compound	symmetry	system	method	remark	donor ionization energy (+1/0) [eV]
K$_2$CaH$_4$	I4/mmm	H-site vacancy	ML-hybrid DFT (HSE06)	further charges may be stable	1.64
magnesium difluoride	P4$_2$/mnm	Sc dopant on a Mg site	ML-hybrid DFT (HSE06)	further charges may be stable	1.72
SiSe3	P21/m	P on Se's site	ML-hybrid DFT (HSE06)	further charges may be stable	1.51
CsAsSe2	Pbca	F on Se's site	ML-hybrid DFT (HSE06)	further charges may be stable	1.08